Predictions of a model fitted to DFT (not calculations).

[ML-r²SCAN+rVV10] ScBi₃Te₆ [R3m, No. 160], (112̄6) surface plane: surface energy = 0.48 J/m²
[ML-r²SCAN] Be₂₁Bi₈I₁₈ [Fm3̄m, No. 225], (311) surface plane: surface energy = 0.25 J/m²
[ML-r²SCAN] CaPd₆Cu₆ [Immm, No. 71], (103) surface plane: surface energy = 1.50 J/m²
[ML-r²SCAN] YSbO₃ [P6₃cm, No. 185], (101̄0) surface plane: surface energy = 0.46 J/m²
[ML-r²SCAN] Ti2GaSi [Amm2], (100) surface: surface energy = 1.91 J/m²
[ML-r²SCAN] MoHf₃C₂ [P6₃/mmc, No. 194], (101̄3) surface plane: surface energy = 2.26 J/m²
[ML-r²SCAN] LaPt2Cu [Pnma], (110) surface: surface energy = 1.17 J/m²
[ML-r²SCAN] BaSc2Pd3 [Pnma], (210) surface: surface energy = 0.88 J/m²
[ML-r²SCAN] TiRePt [P6̄2m, No. 189], (202̄1) surface plane: surface energy = 2.53 J/m²
[ML-r²SCAN] Sr₂AuCu₂ [Immm, No. 71], (112) surface plane: surface energy = 0.64 J/m²
[ML-r²SCAN+rVV10] Cu₂MgGeSe₄ [I4̄2m, No. 121], (001) surface plane: surface energy = 0.45 J/m²
[ML-r²SCAN] Pr₄UN₅ [I4/m, No. 87], (121) surface plane: surface energy = 0.99 J/m²